orthorhombic Cu1 Rh8 Sn4 Y3 Zn5 (Pmn2₁)
functional: ML-r²SCAN
single-crystal elastic constant C44: 43.8 GPa

monoclinic Ge1 O6 Si2 Sr1 (Cc)
functional: ML-r²SCAN+U
single-crystal elastic constant C44: 39.8 GPa